NbGa$_{3}$(101) on top of BaPd(111); ML-r2SCAN+rVV10; minimum atom–atom distance between film and substrate: 2.46 Å
triclinic Li$_{3}$Np$_{2}$Al$_{2}$SbO$_{12}$ (P1); ML-DFT-r2SCAN; 44 component of the elastic stiffness tensor in Voigt notation: 86.2 GPa
SiAs2 (Pbam), C on As's site, in the growth that favours it most; ML-r2SCAN+rVV10 with HSE06 band edges (remark: further charges may be stable); defect formation energy at the valence band maximum (q = -1): 2.62 eV
tetragonal SrSc$_{6}$Si$_{2}$AgIr$_{3}$ (P4/mmm); ML-DFT-r2SCAN; absorption cross section per particle volume (C$_{abs}$/V) for a small sphere immersed in water, 700 to 1350 nm: 6.25 μm²/μm³
triclinic Bi$_{2}$AuF$_{12}$ (P-1); ML-r2SCAN+rVV10; cohesive energy: 3.12 eV/atom
orthorhombic Nb$_{2}$Zn$_{5}$In$_{3}$Ni$_{6}$N$_{5}$ (Amm2); ML-DFT-r2SCAN; 33 component of the elastic stiffness tensor in Voigt notation: 224 GPa
orthorhombic Pd$_{4}$Au$_{3}$In$_{4}$ (Immm); ML-DFT-r2SCAN; real part ε$_{1}$ of the complex permittivity for 633 nm light: -10.6
CaMgPt2P2 (Pmc21); ML-DFT-r2SCAN; electronic DOS g(E$_{F}$): 0.144 per eV per atom
tetragonal La$_{5}$IrSe$_{4}$ (I4/m); ML-r2SCAN+rVV10; DOS(E$_{F}$) (with SOC): 0.68 per eV per atom
orthorhombic CaNiIn$_{4}$ (Pmma); ML-DFT-r2SCAN; imaginary part of the interband dielectric function at 1 eV: 44.1
trigonal Ta$_{3}$Zn$_{7}$NiRh$_{8}$ (P3m1); ML-DFT-r2SCAN (remark: probably metallic, and in good metals electrons carry most of the heat); glass limit of κ$_{lat}$: 0.93 W/m-K
orthorhombic MnNb$_{15}$V$_{2}$W$_{6}$ (Fmm2); ML-DFT-r2SCAN; K/μ: 3.56
orthorhombic V$_{4}$Cr$_{3}$Ga (Pmmm); ML-DFT-r2SCAN; 66 component of the elastic stiffness tensor in Voigt notation: 74.0 GPa
monoclinic Zr$_{2}$Ti$_{7}$CuRh$_{8}$ (C2/m); ML-DFT-r2SCAN; −ε′/ε″ (633 nm): 0.00
tetragonal Y$_{2}$Si$_{12}$Pd$_{4}$Ru$_{15}$ (I-4); ML-DFT-r2SCAN; 33 component of the elastic stiffness tensor in Voigt notation: 342 GPa
tetragonal Rh$_{2}$Ir (I4/mmm); ML-DFT-r2SCAN; energetic preference for ferromagnetism over the lowest-lying alternative ordering: 7 meV per magnetic atom